# ML estimates

[ML-r2SCAN with hybrid band edges] amorphous Nb1O1.82N0.45 on InGaAs2 (remark: a learned potential made the glass; this method failed a lab check): conduction-band offset ΔEc (barrier for electrons) = 1.15 eV
[ML-r2SCAN+rVV10] Cu(001) on top of Pd2Si(11−21) (remark: this method failed a lab check): separation work = 3.07 J/m²
[ML-r2SCAN with HSE06 band edges] LaPd3/GaN(0001) Schottky junction (remark: this method failed a lab check): n-SBH = 0.97 eV
[ML-HSE] Al2VO4(OH)3 (space group C2/m, no. 12): predicted band gap = 5.06 eV
[ML-r2SCAN+rVV10] ZrGeSeS3 (space group Cmc21), at 300 K: isotope-pure lattice thermal conductivity (LTC) = 9.7 W/(m K)
[ML-r²SCAN] Ti3V3Cu2S12 (space group P-6m2, no. 187): bulk modulus = 66 GPa
[ML-r²SCAN] a-Nb–Ta–Pt (70 at.% Nb, 25 at.% Ta and 5 at.% Pt) (remark: a learned potential made the glass): ρ = 10.71 g/cm^3
[ML-r²SCAN] Sr2Mn3O3Te2(201) (space group Pbam, no. 55): surface energy = 0.59 J/m²
[ML-r2SCAN+rVV10 with HSE06 band edges] Pd(110) contact to 1L-h-BN (remark: this method failed a lab check): n-SBH = 2.69 eV
[ML-r2SCAN with HSE06 band edges] Zn3BeAl8O16 (space group P-4m2, no. 115), substitutional cobalt on the beryllium site (remark: further charges may be stable): transition level ε(+/0) measured from the VBM = 1.85 eV
[ML-r2SCAN+rVV10 with HSE06 band edges] Ta2GaC(0001)/RbNdSe2(10-11) (remark: this method failed a lab check; 4f levels left out): n-SBH = 0.51 eV
[ML-r²SCAN] Ba2La2ZnIr2O12 (space group P21, no. 4): shear modulus = 47.5 GPa